Estimated by a model fitted to DFT

ML-HSE06 predicts that C on O's site next to Mn on Hf's site in monoclinic HfO2 in P21/c (remark: shallow levels aren't counted) has a transition level above valence band (-3/-4) of 4.13 eV.
ML-estimated HSE06 predicts that v$_\text{Si}$-mediated Cd$_\text{Si}$ diffusion in 4H-SiC (4- charge state) has a migration barrier of 3.56 eV.